Estimates for ideal, clean interfaces

- Tl(0001) on SrO(110) (rock salt structure): ML-estimated r2SCAN+rVV10 (remark: this method failed a lab check: a work of adhesion's change between two substrates) W_sep 0.87 J/m²
- hexagonal NbN (10-10) on orthorhombic PbCl2 (001): ML-estimated r2SCAN+rVV10 (remark: this method failed a lab check: work of separation) W_sep 0.38 J/m²
- Pnma GdGaO3(110) on P6322 BaAl2O4(0001): ML-estimated r2SCAN+rVV10 W_sep 2.51 J/m²
- Ni(111) on B-ended AlB2(0001) (aluminium diboride structure): ML-estimated r2SCAN+rVV10 (remark: this method has passed no lab check, and failed one on pairs that react) W_sep 4.28 J/m²
- Chevrel-phase Mo3Te4 (10-11) on rhombohedral B13C2 (01-15): ML-estimated r2SCAN+rVV10 W_sep 1.3 J/m²
- hexagonal NbAu2 (11-20) on orthorhombic CrB (021): ML-estimated r2SCAN+rVV10 W_sep 4.39 J/m²
- orthorhombic PtGe2 (110) on pyrite-type PdAs2 (100): ML-estimated r2SCAN+rVV10 W_sep 1.44 J/m²
- fcc Cu (100) on tetragonal TmOI (001): ML-estimated r2SCAN+rVV10 (remark: this method failed a lab check: work of separation) W_sep 0.6 J/m²
- Sr (111)/Pb-ended PbTiO3 (100) interface: ML-estimated r2SCAN+rVV10 (remark: this method failed a lab check: a work of adhesion's change between two substrates) W_sep 1.02 J/m²
- Cmcm BaZnOS(010) on R-3m RbLaS2(10-14): ML-estimated r2SCAN+rVV10 W_sep 0.42 J/m²
- tetragonal W2B (001) on orthorhombic Au2O3 (010): ML-estimated r2SCAN+rVV10 (remark: this method failed a lab check: work of separation) W_sep 6.51 J/m²
- cubic Pd3Sn (111) on hexagonal Ti2AlC (0001): ML-estimated r2SCAN+rVV10 W_sep 4.24 J/m²
- Ca (001)/NaF (001) interface: ML-estimated r2SCAN+rVV10 (remark: this method failed a lab check: a work of adhesion's change between two substrates) W_sep 0.37 J/m²
- Ag (111)/ZrC (110) interface: ML-estimated r2SCAN+rVV10 (remark: this method has passed no lab check, and failed one on pairs that react) W_sep 2.59 J/m²
- α-V3S (110) on L12 ScRh3 (110): ML-estimated r2SCAN+rVV10 W_sep 3.91 J/m²
- orthorhombic KO (010) on tetragonal CsAgO (100): ML-estimated r2SCAN+rVV10 W_sep 0.51 J/m²
- bcc W (100) on hexagonal Zr (10-11): ML-estimated r2SCAN+rVV10 W_sep 5.68 J/m²
- fcc Pd (100) on cubic MgAl2O4 (111): ML-estimated r2SCAN+rVV10 (remark: this method failed a lab check: work of separation) W_sep 2.02 J/m²
- hcp Os (0001) on Mn5Si3-type Y5Si3 (0001): ML-estimated r2SCAN+rVV10 W_sep 4.02 J/m²
- cubic ZrMo2 (111) on orthorhombic Cu3Ge (100): ML-estimated r2SCAN+rVV10 W_sep 3.79 J/m²
- P21/m Ir4Si5(001) on Pbcn MgTe2O5(010): ML-estimated r2SCAN+rVV10 (remark: this method failed a lab check: work of separation) W_sep 2.05 J/m²
- hexagonal Nb3Te4 (10-10) on cubic SrTe (100): ML-estimated r2SCAN+rVV10 (remark: this method failed a lab check: work of separation) W_sep 0.66 J/m²
- cubic InP (110) on cubic ScNiSb (100): ML-estimated r2SCAN+rVV10 W_sep 1.4 J/m²
- rock-salt TbAs (100) on A15 Nb3Au (100): ML-estimated r2SCAN+rVV10 W_sep 2.34 J/m²
- rock-salt InTe (100) on cubic Cu3Au (100): ML-estimated r2SCAN+rVV10 W_sep 1.55 J/m²
- tetragonal CuMnAs (100) on hexagonal WN (0001): ML-estimated r2SCAN+rVV10 W_sep 4.09 J/m²
- tetragonal SrWO4 (001) on tetragonal CaMoO4 (001): ML-estimated r2SCAN+rVV10 W_sep 1.4 J/m²
- tetragonal FeNi (100) on β-BaB2O4 (11-20): ML-estimated r2SCAN+rVV10 (remark: this method failed a lab check: work of separation) W_sep 0.76 J/m²
- CrB-type NiB (111) on cubic YMg (110): ML-estimated r2SCAN+rVV10 W_sep 2.98 J/m²
- cubic SrTl (110) on cubic SrZrO3 (110): ML-estimated r2SCAN+rVV10 (remark: this method failed a lab check: work of separation) W_sep 1.44 J/m²
- δ-Ni2Si (100) on hexagonal Nb4AlC3 (0001): ML-estimated r2SCAN+rVV10 W_sep 4.43 J/m²
- hexagonal Ru (0001) on wurtz-stannite AgCd2GaS4 (100): ML-estimated r2SCAN+rVV10 (remark: this method failed a lab check: work of separation) W_sep 2.07 J/m²